Rough figures, taken from calculations and perturbed at random.

Approximate r²SCAN E_m (along [0 0 1] and possibly other directions) for vacancy-assisted diffusion of substitutional C on N sites in β-Si3N4 (net charge 0) (remark: In r2SCAN a form with the empty site further from the guest, or the host further rearranged, lies up to 0.4 eV below the lowest compact form; The program warned of excitonic_instability at the lowest form or on the highest hop, so an electronic state may not be the lowest; At the highest saddle the closed shell isn't the lowest electronic state): 4.97 eV.
Approximate r2SCAN+rVV10 with HSE06 band edges | a vertical WTeSe/PtSSe heterostructure of monolayers | electron barrier from PtSSe into WTeSe | about -0.23 eV
For Nb in Au at 500 K, we find the approximate r²SCAN E_seg,min to be 0.0 eV.
Based on approximate r2SCAN+rVV10 with HSE06 band edges, the hole barrier from MoS2 into BiBrTe for BiBrTe on MoS2 (remark: this method failed a lab check: barrier for holes) is estimated at about -0.6 eV.
Approximate PBE0 puts the pairing energy for (V_O-V_O)^•••• formed from V_O^•• + V_O^•• (> 0 is attractive) for an oxygen divacancy (V_O–V_O) in InGaZnO4 (#10, an ordered alloy) (remark: v_O–v_O(+4) may not be converged) at about -0.71 eV.
Modelling Zn substituting for Al or In at the In0.5Al0.5As/InP(001) interface (1.43×10¹⁴ per cm²) with approximate HSE06, one finds that the energy change on moving the impurity from the main interface site to the In site in the first atomic layer of InP is 0.09 eV.
Approximate r2SCAN+rVV10 predicts the work per unit area to rigidly separate the interface for the HfN(100)/1L-HfSe2 contact to be 1.56 J/m².
Note on a vertical GaS/ZrNBr heterostructure of monolayers: electron barrier from ZrNBr into GaS with approximate r2SCAN+rVV10 with HSE06 band edges is 1.27 eV.
Within the approximate r²SCAN approximation, the GB segregation free energy for Sn in Co at 400 K takes the value -0.55 eV.
As for a vertical ZrSe2/In2Se3-tet heterostructure of monolayers, the electron barrier from In2Se3-tet into ZrSe2 with approximate r2SCAN+rVV10 with HSE06 band edges comes out at about -1.41 eV.
Method: approximate HSE06; property: metastable (0/1+) CTL below the CBM; structure: a substitutional Zr impurity at the Hf site adjacent to the H interstitial (Zr_Hf–H_i) in HfO2 (#29); value: 0.75 eV.
At the approximate r2SCAN (VASP, unrelaxed, cutoff ev: 500, datasets: semicore) level, the change in electron Schottky barrier height for silicon contacted by amorphous Ti0.50Si0.50 (wide sample 9) with the Si atom at site 5 of plane 1 (first neighbours: 2 Ti, 3 Si) replaced by Ga is about 0.03 eV.
Approximate HSE06 | In_Ge or In_Si at the Ge/Si(111) interface (1.95×10¹⁴ per cm²) | solute segregation energy ΔE_seg referenced to a bulk-like site in Ge | about 0.1 eV
Q: What is the approximate HSE06 pairing energy for neutral pair from neutral constituents (> 0 is attractive) for a substitutional Al impurity at the Ti site adjacent to a substitutional Ga impurity at the Ti site (Al_Ti–Ga_Ti) in rutile TiO2 (remark: sensitive to the host's soft mode)? A: 0.30 eV.
This section concerns interstitial vanadium diffusion in rutile GeO2 (doubly positive, unpaired electrons: 3), whose E_mig along [0 0 1] in approximate r²SCAN is 0.87 eV.
Using approximate r2SCAN+rVV10 with HSE06 band edges, we find that the electron barrier from Bi2Se3 into LaOBr for a vertical LaOBr/Bi2Se3 heterostructure of monolayers is about 3.2 eV.
In the case of a substitutional Ta impurity at the Hf site adjacent to the H interstitial (Ta_Hf–H_i) in polar orthorhombic HfO2 (#29), the pairing energy for neutral pair from neutral constituents (> 0 is attractive) from approximate HSE06 is 2.05 eV.
In approximate HSE06, the migration barrier for 3D percolation associated with interstitial Ga diffusion in anatase TiO2 (triply positive) is 0.66 eV.
